Values estimated by a neural network for known or invented materials:

With ML-hybrid DFT (HSE06), we obtain for SrZn2SiO (space group P4/mmm) an estimated bandgap of 0.00 eV.
With ML-hybrid DFT (HSE06), we obtain for HfBaBr4F2 (space group R-3m) an estimated bandgap of 4.54 eV.
With ML-hybrid DFT (HSE06), we obtain for C12H17OP (space group P21) an estimated bandgap of 5.06 eV.
With ML-hybrid DFT (HSE06), we obtain for RuEr3C4 (space group Immm) (remark: 4f levels left out) an estimated bandgap of 0.00 eV.
Calculations on Al3NpMgGe2B4 (space group Fmmm) with ML-hybrid DFT (HSE06) yield an estimated bandgap of 0.00 eV.
With ML-hybrid DFT (HSE06), we obtain for Al6Zn3SiAs4Se8 (space group P2) an estimated bandgap of 2.47 eV.
With ML-hybrid DFT (HSE06), we obtain for Sr2ZrAg3O6 (space group P4/mmm) an estimated bandgap of 0.00 eV.
With ML-DD-r²SCANH with spin-orbit coupling, we obtain for Sb2S6O21 (space group P-1) an estimated bandgap of 7.96 eV.
With ML-DD-RSH-CAM with spin-orbit coupling, we obtain for TcMgO3 (space group R3c) an estimated bandgap of 3.45 eV.
With ML-hybrid DFT (HSE06), we obtain for MgEu2O4 (space group P4/nmm) an estimated bandgap of 2.87 eV.
Calculations on Rh2Al2Bi (space group I4/mmm) with ML-hybrid DFT (HSE06) yield an estimated bandgap of 0.00 eV.
With ML-hybrid DFT (HSE06), we obtain for InAgP4RuO14 (space group C2/m) an estimated bandgap of 2.16 eV.
With ML-hybrid DFT (HSE06), we obtain for Zr8V3Cd6Mo9Pb2S40 (space group P4mm) an estimated bandgap of 0.85 eV.
Calculations on CaSi2S5 (space group I-42d) with ML-hybrid DFT (HSE06) yield an estimated bandgap of 4.00 eV.
With ML-hybrid DFT (HSE06), we obtain for ordered Cd0.5Zn0.5Br2 (space group I41cd) an estimated bandgap of 4.21 eV.
With ML-hybrid DFT (HSE06), we obtain for AgSeS (space group R3m) an estimated bandgap of 0.00 eV.